Tl4NiSeO6 (P6/mcc) by ML-r2SCAN+U => modulus of elasticity in shear 14.0 GPa
CaCo3C3 (Cmcm) by ML-DFT-r2SCAN => electron-phonon resistivity at 300 K 48 μΩ-cm
V2Hf (P6_3/mmc), (0001) surface by ML-DFT-r2SCAN => specific surface energy 2.27 J m⁻²
monolayer WS2 on NbS2 by ML-r2SCAN+rVV10 => unrelaxed work of separation W_sep 0.32 J m⁻²
yttrium disilicide (10-10) [P6/mmm] grown on BaAgP(10-10) [P6_3/mmc] by ML-r2SCAN+rVV10 (remark: this method failed a lab check) => work of interfacial separation 1.07 J m⁻²
Cd3Li2Ba4Si3P3 (P-1) by ML-DFT-r2SCAN (remark: without LO-TO splitting) => ω_max(Γ) 439 1/cm
HgCa2Li (Fm-3m), Li_Ca–Ca_Li double antisite, charge: 0 by ML-DFT-r2SCAN => formation energy of a close antisite pair 0.48 eV
BaTeO3 (P2_1/m), Tm substitutional on Te, in the growth that favours it most by ML-r2SCAN with HSE06 band edges (remark: further charges may be stable) => defect formation energy at mid-gap 2.22 eV